Estimated by a model fitted to DFT

According to ML-r2SCAN+rVV10, the rock salt-structured zirconium carbide (110)–zinc(0001) interface (remark: this method has passed no lab check, and failed one on pairs that react) has a work of separation of 2.94 J/m².

According to ML-r2SCAN+rVV10, I-42d CuGaS2(110) on F-43m TmNiSb(110) has a work of separation of 1.44 J/m².

According to ML-r2SCAN+rVV10, cubic lanthanum dihydride (111) grown on hexagonal gallium(II) sulfide (0001) (remark: this method failed a lab check: work of separation) has a work of separation of 0.73 J/m².

At the ML-r2SCAN+rVV10 level, Tl(0001) on Ta2O5(111) (B-type pentoxide structure) (remark: this method failed a lab check: a work of adhesion's change between two substrates) shows a work of separation of 0.48 J/m².

According to ML-r2SCAN+rVV10, monoclinic cobalt monogermanide (100) grown on tetragonal tin(100) has a work of separation of 1.88 J/m².

According to ML-r2SCAN+rVV10, Pm-3m YbPd(110) on Pnnm NiSb2(101) has a work of separation of 1.9 J/m².

At the ML-r2SCAN+rVV10 level, cubic trinickel silicide (111) grown on cubic indium phosphide (111)B (remark: this method failed a lab check: work of separation) shows a work of separation of 2.33 J/m².

According to ML-r2SCAN+rVV10, cubic barium oxide (100) grown on trigonal AgScSe2(10-12) has a work of separation of 0.88 J/m².

According to ML-r2SCAN+rVV10, hexagonal molybdenum mononitride (10-11) grown on orthorhombic Ir2Si(001) has a work of separation of 3.35 J/m².

At the ML-r2SCAN+rVV10 level, cubic rhodium(111) grown on monoclinic yttrium orthosilicate (11-1) (remark: this method failed a lab check: work of separation) shows a work of separation of 1.29 J/m².

At the ML-r2SCAN+rVV10 level, hexagonal Ta3AlC2(0001) grown on orthorhombic AlGaN2(110) [wurtzite (10-10)] (remark: this method failed a lab check: work of separation) shows a work of separation of 3.89 J/m².

According to ML-r2SCAN+rVV10, cubic LiTl(110) grown on tetragonal Mo5Ge3(101) has a work of separation of 1.84 J/m².

At the ML-r2SCAN+rVV10 level, orthorhombic chrome carbide (001) grown on orthorhombic zirconium digermanide (010) shows a work of separation of 4.27 J/m².

At the ML-r2SCAN+rVV10 level, orthorhombic YGe3(010) grown on cubic YMg(110) shows a work of separation of 2.73 J/m².

According to ML-r2SCAN+rVV10, cubic nickel monoaluminide (110) grown on cubic zinc sulfide (110) (remark: this method failed a lab check: work of separation) has a work of separation of 0.87 J/m².

According to ML-r2SCAN+rVV10, hexagonal cobalt(10-11) grown on monoclinic lutetium niobate (110) (remark: this method failed a lab check: work of separation) has a work of separation of 1.19 J/m².